Estimates, from a fitted model

For each compound: ML-estimated energy gap [eV]; ML-estimated total thermal conductivity [W/(m K)]; ML-estimated atomic volume [Å³]; ML-estimated dielectric constant
Al0.23Pd0.004In0.016Ga0.75N 3.50 25 11.30 9.9
SnZnTe2 [R-3m] 0.64 1.3 29.1 27.6
monoclinic AgCdSbS3 [#15] 1.90 0.51 22.7 22.1
Cd3O2S 1.83 6.2 18.07 10.9
Lu1.8Y0.2CN2O2 4.69 4.5 13.35 11.2
AgSiSe 1.33 0.75 21.0 15.0
Ba3Bi2 0.29 0.9 43.9 21.3
RbBi0.3B4.7PbO9 3.07 2.0 13.02 10.9
Zn3B2N4 3.16 6.5 11.38 9.4
Mn0.07Al1.93O3 (manganese aluminum oxide) 5.54 16 8.89 9.8
TbScTeO6 4.12 4.4 12.75 14.2
LaMnSe3 (lanthanum manganese selenide) 0.85 1.0 23.8 21.9
SrErAgS3 (strontium erbium silver sulfide) 2.70 1.2 22.7 13.6
Li2Si1.6Ge0.4O5 7.15 3.4 11.03 5.9
Pr0.03La0.97F3 (praseodymium lanthanum fluoride) 8.53 2.9 13.82 13.5
Nb2Tl3LiSe12 (niobium thallium lithium selenide) 1.19 0.65 26.8 17.6
O2H2Li3 6.21 7.8 8.87 6.8
K2CuBr4 1.70 1.0 31.6 5.9
DyZnCuTe3 (dysprosium zinc copper telluride) 0.93 1.1 26.8 16.6
Ca2C2S3I4 3.20 1.2 29.8 7.2
La2O2C1.6Ge0.4 3.03 2.5 17.58 16.4
K2PdI4 (potassium tetraiodopalladate(II)) 1.32 0.9 41.8 5.7
Na2PtH8C2Se3 2.59 1.3 14.12 6.4
Ga2Se2.5Te0.5 2.08 1.6 26.7 9.6
As2H18C6ClN 4.93 2.0 10.41 4.31
TlAlTe2 1.27 0.61 30.8 24.4
cubic Cd0.96Be0.04Te (cadmium beryllium telluride) [#216] 1.62 2.9 32.8 10.4
C0.73Ge0.27Br4 3.37 0.8 33.0 4.13
Cd0.2Al0.84Sb0.8Te0.16 1.65 5.1 29.3 12.2
MgCr1.8Rh0.2O4 (magnesium chromium rhodium oxide) 2.71 9 10.40 9.1
BaLa2MnO5 (barium lanthanum manganese oxide) 2.70 1.8 15.83 28.1
BaAl3.95Ga0.05Se7 3.39 0.70 25.8 11.7